Predictions of a model fitted to DFT for real and hypothetical materials (not first-principles results).

At the ML-DFT (r2SCAN) level, tetragonal ZrGa2AuN in P4/mmm, no. 123 shows a lowest plasmon energy of 14.1 eV.

According to ML-DFT (r2SCAN), orthorhombic Sr4Y2Al3GaCuAg3 in Pmm2, no. 25 has a lowest plasmon energy of 11.1 eV.

According to ML-DFT (r2SCAN), Sr3Al4Ag4 in Cmc21 has a lowest plasmon energy of 10.5 eV.

According to ML-DFT (r2SCAN), rhombohedral Pd3ZnSb8 in R-3, no. 148 has a lowest plasmon energy of 16.0 eV.

According to ML-DFT (r2SCAN), orthorhombic LiZr3Ta6N12 in Cmm2, no. 35 has a lowest plasmon energy of 16.0 eV.

At the ML-DFT (r2SCAN) level, rhombohedral MnScZr2S6 in R3, no. 146 shows a lowest plasmon energy of 7.7 eV.

At the ML-DFT (r2SCAN) level, monoclinic Sc8Ag2Zn in C2/m, no. 12 shows a lowest plasmon energy of 12.4 eV.

According to ML-DFT (r2SCAN), tetragonal CaAuSn3 in I4mm, no. 107 has a lowest plasmon energy of 12.2 eV.

According to ML-DFT (r2SCAN), Sr5Ga4 in C2/m has a lowest plasmon energy of 10.6 eV.

At the ML-DFT (r2SCAN) level, hexagonal Ti4AlSnPd2 in P-6m2, no. 187 shows a lowest plasmon energy of 14.5 eV.

According to ML-DFT (r2SCAN), La5AsS5 in Pbcm has a lowest plasmon energy of 1.9 eV.

According to ML-DFT (r2SCAN), orthorhombic YRhGa4 in Pmma, no. 51 has a lowest plasmon energy of 14.9 eV.

At the ML-DFT (r2SCAN) level, monoclinic PdRuTe4 in P21/c, no. 14 shows a lowest plasmon energy of 18.9 eV.

According to ML-DFT (r2SCAN), monoclinic NiIr5Ga6 in P2/m, no. 10 has a lowest plasmon energy of 20.6 eV.

At the ML-DFT (r2SCAN) level, cubic ScFeGa4 in F-43m, no. 216 shows a lowest plasmon energy of 15.0 eV.

At the ML-DFT (r2SCAN) level, Ir2Cu2Al3 in P-1 shows a lowest plasmon energy of 19.9 eV.

According to ML-DFT (r2SCAN), MgPtAl2 in Fm-3m has a lowest plasmon energy of 17.2 eV.

At the ML-DFT (r2SCAN) level, monoclinic Ca2NiSn2 in C2/m, no. 12 shows a lowest plasmon energy of 12.7 eV.

According to ML-DFT (r2SCAN), tetragonal ScPd6Sn in P4/mmm, no. 123 has a lowest plasmon energy of 10.3 eV.

According to ML-DFT (r2SCAN), trigonal Nd15Ta11Ru6C5 in P3m1, no. 156 has a lowest plasmon energy of 14.3 eV.

At the ML-DFT (r2SCAN) level, trigonal Fe2Ag3Rh3 in P3m1, no. 156 shows a lowest plasmon energy of 10.2 eV.

At the ML-DFT (r2SCAN) level, trigonal Ti2Zn2Cr3Ga2Ru3 in P3m1, no. 156 shows a lowest plasmon energy of 16.2 eV.

At the ML-DFT (r2SCAN) level, hexagonal Sr2Ca2Co3Si5 in P-6m2, no. 187 shows a lowest plasmon energy of 14.1 eV.

At the ML-DFT (r2SCAN) level, monoclinic Ti6Al2Re4Ir2Au3 in C2/m, no. 12 shows a lowest plasmon energy of 16.1 eV.

According to ML-DFT (r2SCAN), orthorhombic Ti3Zr3Ge4 in Amm2, no. 38 has a lowest plasmon energy of 18.0 eV.

At the ML-DFT (r2SCAN) level, orthorhombic Y6Mg10Zr4In15Ge5 in Pbam, no. 55 shows a lowest plasmon energy of 13.2 eV.

At the ML-DFT (r2SCAN) level, rhombohedral AgScPb4 in R-3m, no. 166 shows a lowest plasmon energy of 11.9 eV.

According to ML-DFT (r2SCAN), tetragonal IrZnGa4 in I4/mcm, no. 140 has a lowest plasmon energy of 15.3 eV.

At the ML-DFT (r2SCAN) level, ThLaIr in Pnma shows a lowest plasmon energy of 12.4 eV.

According to ML-DFT (r2SCAN), Al3V3Cr9Ni2Pt2 in Pmm2 has a lowest plasmon energy of 17.6 eV.

According to ML-DFT (r2SCAN), tetragonal Ca4ZnIn in P4/mmm, no. 123 has a lowest plasmon energy of 10.3 eV.

According to ML-DFT (r2SCAN), monoclinic Ba3Ru2Sn3 in C2/m, no. 12 has a lowest plasmon energy of 10.8 eV.